A fitted model's guesses for real and hypothetical materials (not simulated directly):

1. tetragonal K3PaO4 [I4/mmm]: ML-r2SCAN + spin-orbit coupling conduction-band spin-splitting coefficient α 0.0000 eV Å
2. Zr3Zn4In6Se16S3 [R-3m]: ML-r2SCAN + spin-orbit coupling conduction-band spin-splitting coefficient α 0.0000 eV Å